Surrogate-model predictions

At the ML-estimated r²SCAN+rVV10 level, Fm-3m KCl(100) on I-42d AgGaSe2(101) shows a work per unit area to separate the interface into two free surfaces of 0.24 J m-2.
At the ML-estimated r²SCAN+rVV10 level, I4/mcm Mo5Si3(101) on I-42m V3S(101) shows a work per unit area to separate the interface into two free surfaces of 4.61 J m-2.
According to ML-estimated r²SCAN+rVV10, cubic TaIr$_{3}$ (100) grown on orthorhombic PdSi (111) has a work per unit area to separate the interface into two free surfaces of 4.83 J m-2.
At the ML-estimated r²SCAN+rVV10 level, cubic ZrB$_{12}$ (111) grown on hexagonal Mg (10$\bar{1}$0) shows a work per unit area to separate the interface into two free surfaces of 3.95 J m-2.
At the ML-estimated r²SCAN+rVV10 level, orthorhombic Zr$_{3}$AlN (021) grown on pyroxene-type BiGaO$_{3}$ (001) (remark: this method failed a lab check: work of separation) shows a work per unit area to separate the interface into two free surfaces of 2.94 J m-2.
According to ML-estimated r²SCAN+rVV10, body-centered tetragonal Pa (101) grown on rhombohedral ZnTiO$_{3}$ (10$\bar{1}$4) (remark: this method failed a lab check: work of separation) has a work per unit area to separate the interface into two free surfaces of 3.26 J m-2.
At the ML-estimated r²SCAN+rVV10 level, Fm-3m PtSn2(110) on F-43m SiC(110) (remark: this method failed a lab check: work of separation) shows a work per unit area to separate the interface into two free surfaces of 2.01 J m-2.
At the ML-estimated r²SCAN+rVV10 level, B3 BeTe (110) grown on orthorhombic CaZrO$_{3}$ (010) shows a work per unit area to separate the interface into two free surfaces of 1.18 J m-2.